These calculated values have been blurred a little, so none is exact.

Estimated segregation energy E_seg from the bulk for a-Ti₀.₅₀(Si,Ge)0.50/Si₀.₅Ge₀.₅ (contact sample 22, dopant: P on Ge, plane 5, site 3, NN: 2 Ge, 2 Si) (approximate r2SCAN (VASP, unrelaxed)): about -0.06 eV.
Going by approximate HSE, the energy for Ga-site substitution in the In₀.₂₅Ga₀.₇₅N interior with respect to the main interfacial site for B substituting for Ga or In at the In₀.₂₅Ga₀.₇₅N/GaN(0001) interface (2.85 × 10¹⁴ atoms per square centimeter) should be about 0.09 eV.
This section concerns the Zn_Sn defect in rutile tin(IV) oxide (P4₂/mnm, #136) (remark: the host may rearrange around Zn_Sn(+2)), whose (2+/1+) thermodynamic transition level below the conduction band edge in approximate HSE is 2.8 eV.
In the case of Zn(0001) on GaN(10−10) (wurtzite structure) (remark: this method failed its lab check), the interfacial work of separation from approximate r2SCAN+rVV10 is about 1.23 J m⁻².
Property: segregation energy at the most favourable site; system: Ga-doped Ag at 900 K; approximate r²SCAN value: -0.36 eV.
This section concerns the (Si_Ge–V_Ge) defect complex in alpha-quartz germanium(IV) oxide (remark: the host may rearrange around Si_Ge–v_Ge(-2); Si_Ge–v_Ge can rearrange into a lower defect; v_Ge can rearrange into a lower defect), whose E_b (positive = bound) for (Si_Ge–V_Ge)²⁻ formed from Si_Ge⁰ + V_Ge²⁻ in approximate r²SCAN is -0.2 eV.
For diffusion of the Au_Ni-V_Ni complex in Ni (nickel), the approximate r²SCAN binding energy between a solute atom and a vacancy (positive if favourable) is 0.3 eV.
Approximate r2SCAN+rVV10 predicts the rigid work of separation for 1L GaTe supported on Nb₂CS₂ to be 0.78 J m⁻².
We consider diffusion of interstitial C in TiSi₂ (titanium disilicide) (Fddd, #70, C54), for which the approximate r²SCAN migration energy (E_m) parallel to [1 0 0] is about 1.3 eV.
[approximate r²SCAN] The impurity segregation energy (interface minus bulk In₀.₅Ga₀.₅As) for tellurium substituted for arsenic at the interface of In₀.₅Al₀.₅As grown on In₀.₅Ga₀.₅As(001) (1.44 × 10¹⁴ atoms per square centimeter) is about 0.2 eV.
The short answer is that the approximate r2SCAN+rVV10 with HSE06 band edges CBO (Sb₂TeSe₂ relative to SmSI) for R3m Sb2TeSe2(0001) on R-3m SmSI(0001) (remark: 4f levels left out) is about -1.49 eV.
Result for Fe substituting for Ga or In at the In₀.₅Ga₀.₅P/GaAs(001) interface (1.56 × 10¹⁴ atoms per square centimeter), approximate r²SCAN level, impurity segregation energy (interface minus bulk In₀.₅Ga₀.₅P): 0.05 eV.
Question: For Zn on Ga's site next to Zn on Ga's site in zinc-blende GaP (F-43m), what is the (0/1-) thermodynamic transition level above the valence band edge in approximate HSE? Answer: about -0.4 eV.
The approximate HSE functional places the (8+/6+) thermodynamic transition level above the valence band edge for the (C_O–S_O) defect complex in monoclinic hafnium(IV) oxide (P2₁/c, #14) (remark: the host may rearrange around C_O–S_O(+8); C_O–S_O(+8) may not be converged; C_O–S_O(+6) may not be converged; a level of C_O–S_O may be missing) at 1.08 eV.
Note that the approximate r2SCAN (VASP, relaxed) ΔSBH for electrons for Sb substituting for Si in plane 4 (site 1, 4 Si neighbors) at the a-Ti₀.₅₀Si₀.₅₀/Si interface, sample 17 is about -0.6 eV.
If approximate r²SCAN is used for the (N_O–Y_Ti) defect complex in anatase titanium(IV) oxide, the resulting E(d = 3.87 Å) − E(nearest pair) for q = -2 (lowest found) is -0.2 eV.
